Predictions of a model fitted to DFT for possibly hypothetical materials (not calculations).

We ran ML-r2SCAN+rVV10 on amorphous Al71Sc18Si9Zr2 oxynitride with 31% N (remark: a learned potential made the glass) and found that its Young modulus is 165 GPa.

When SiScOxNy glass (Si:Sc = 58:42, O:N = 79:21) is calculated with ML-r²SCAN (remark: a learned potential made the glass), the formation energy per atom (ΔEf) is -2.79 eV per atom.

We ran ML-r2SCAN with HSE06 band edges on Li replacing Sr in Sr3Ga2SnGe3O14 (space group No. 150) (remark: further charges may be stable) and found that its (0/-1) charge transition level above the VBM is 1.70 eV.

We ran ML-r2SCAN with HSE06 band edges on Ir replacing Rh in RhTaMoO7 (space group No. 186) (at the chemical potential limit most favorable to the defect) (remark: further charges may be stable) and found that its formation energy (EF = Eg/2) is 0.24 eV.